# Output of a DFT surrogate for real and hypothetical materials (not first-principles results)

Fd-3m PrMg2(100) on F-43m InP(100), fit 2; ML-r2SCAN+rVV10 with HSE06 band edges (remark: this method failed a lab check; 4f levels left out); p-type Schottky barrier: 1.1 eV